# Neural-network predictions for known or invented materials

Cs2InHF10 [Cmce]
functional: ML-hybrid DFT (HSE06)
electronic permittivity: 2.03

Y8Sc7CrO24 [P-1]
functional: ML-DFT (r2SCAN)
electronic permittivity: 4.39

RaPo [Pm-3m]
functional: ML-DFT (r2SCAN)
electronic permittivity: 7.27

Ni2SO4 [Fddd]
functional: ML-DFT (r2SCAN)
electronic permittivity by r2SCAN: 4.14